ML estimates for real and hypothetical materials (not first-principles results):

1. Ba2Ag2ZrSe5 (space group C2/m): ML-r2SCAN+rVV10 and r2SCAN maximum IR mode intensity 761 km/mol